Compound & Space group & Functional & Bulk modulus [GPa] \\
\hline
monoclinic SmScS2O7 & P21/c & ML-r2SCAN+U & 79 \\